amorphous zirconium-oxygen (87 at.% Zr and 13 at.% O, mass density 2.335 g cm⁻³) / ML-r2SCAN (remark: a learned potential made the glass) / static dielectric constant 17.5
amorphous Na69O23.8N7.1 / ML-r2SCAN (remark: a learned potential made the glass) / static dielectric constant 10.2
amorphous B-Al-Ti-Ba-O (cation ratio B:Al:Ti:Ba = 52:20:15:13) / ML-r2SCAN (remark: a learned potential made the glass) / static dielectric constant 7.8
amorphous Ta-Si-Hf-O (cation ratio Ta:Si:Hf = 57:25:18) / ML-r2SCAN (remark: a learned potential made the glass) / static dielectric constant 12.7